Estimates for ideal, clean interfaces

{"compound": "Ge(100) (Fd3̄m)/RbGeI₃(110) (Pm3̄m) interface", "method": "ML-predicted r2SCAN+rVV10", "work of separation [J/m²]": 0.56}